To the reader: each result here is what a machine-learned model estimates the named functional would give, not a calculation or measurement. Some random noise has been added.

Property: work of separation; system: an overlayer of Rh(111) on LiTaO3(10-10) (lithium niobate structure) with P at an areal density of 9.9 nm^-2 at the buried interface (remark: this method failed a lab check: a work of adhesion's change between two substrates); estimated r2SCAN+rVV10 value: about 0.5 J/m2.
What does estimated r2SCAN+rVV10 give for the work of separation (relaxed, with the impurity staying on whichever surface gives the lower energy) of the Mo(110)/Co-ended CoSi(111) (FeSi structure) stack with 7.0 atoms of O per square nanometre between the layers (remark: this method has passed no lab check, and failed one on pairs that react)? about 2.1 J/m2.
In the estimated r2SCAN description of aluminium diboride-type ScB2(10-11) coated with Mo(110), with N at 3/4 monolayer coverage at the boundary (remark: not checked against measurements), the impurity-modified work of separation is 3.60 J/m2.
The value we adopt for the estimated r2SCAN+rVV10 interfacial work of separation (both surfaces relaxed, impurity retained by the one that binds it more strongly) of an interface holding Ti at an areal density of 8.5 nm^-2 between Au(001) and TaN-ended Ta2N(10-11) (ε-Fe2N structure) (remark: this method has passed no lab check, and failed one on pairs that react) is 4.5 J/m².
This section concerns Cr(110) on Y2SiO5(001) (X2 oxyorthosilicate structure) with Cl at 0.46 monolayer coverage between them (remark: this method failed a lab check: a work of adhesion's change between two substrates), whose relaxed separation energy per unit area in estimated r2SCAN+rVV10 is 0.66 J/m².
This section concerns the Co(0001)/Ti-ended tetragonal perovskite-type PbTiO3(100) stack with a sheet density of 9.2e14 Si atoms per cm² between the layers (remark: this method failed a lab check: a work of adhesion's change between two substrates), whose relaxed adhesion energy (work per area to split the interface, minimized over which surface keeps the impurity) in estimated r2SCAN+rVV10 is 1.3 J/m².
Estimated r2SCAN puts the interfacial work of separation for the TiN(001)/rutile-type OsO2(110) junction incorporating 10.0 atoms of B per square nanometre (remark: not checked against measurements) at 1.2 J/m2.
